# Output of a DFT surrogate for real and hypothetical materials (not calculations)

With ML-r2SCAN+U, we obtain for rhombohedral Bi2 Hf1 Mn1 O6 (R3, no. 146) an electron effective mass m* of 0.71 m_e.